Estimates, from a fitted model

# ML-estimated heat of formation [eV/atom]; ML-estimated melting point [K]; ML-estimated polycrystalline bulk modulus [gigapascals]; ML-estimated shear modulus μ [GPa]
CaSi3: -0.29 1200 70 48.3
Ho2Al3CF11: -3.69 1300 81 41.6
K3O4: -1.16 790 31.4 11.6
TbAl1.32Nb1.68: -0.31 1700 107 49.6
Ag2TeO4: -0.75 980 80 17.0
MnIr6O13: -0.99 1700 270 85
Fe0.7Bi0.3O1.33 [C2/m]: -1.52 1400 93 42.5
HGaCr2O8: -1.66 830 39.0 24.7
Zr6Ge5: -0.96 2300 134 82
Ba3P: -0.69 990 12.5 4.99
FeH3F6: -2.04 460 18.9 15.5
Rh4Ge [P4/nmm]: -0.22 1600 233 89
Fe2PbO4 [P1]: -1.51 1400 69 29.3
In2Pb: -0.02 380 37.0 8.4
KBiTe2: -0.61 1000 28.4 15.8
Cs2Se: -1.32 920 13.8 5.8
Cs2TlGdCl6: -2.19 950 19.1 8.4
CaRe6O13: -1.75 1800 218 89
Mn8Zn: -0.06 1400 109 68
PrSmSn2O7: -2.87 2100 184 87
Sc5Al3: -0.48 1600 78 46.1
Li3SbC2O7: -1.89 890 40.5 22.1
BeMg: 0.04 1300 60 42.7
PtZnS2: -0.65 1400 83 31.6
HCrClO3: -1.24 400 15.7 8.5
Ti4Mg: 0.03 1500 88 43.0
LiAs3: -0.27 770 30.0 16.9
Mn2Pd: -0.28 1600 108 57
BaBiBrO2 [Cmcm]: -2.11 1300 40.1 19.3
GeP2: -0.11 990 41.5 31.2
MnCo6 [Cmcm]: -0.04 1600 161 84
Sn2Bi2O7: -1.66 1600 167 78